Rough figures, taken from calculations and perturbed at random

Task: estimate the approximate HSE06 result for the Ti_Hf-V_Hf complex in monoclinic HfO2 (remark: the host may rearrange around Ti_Hf–v_Hf(0); Ti_Hf–v_Hf can rearrange into a lower defect; the host may rearrange around v_Hf(0)).
Answer: charge-neutral pair binding energy 0.7 eV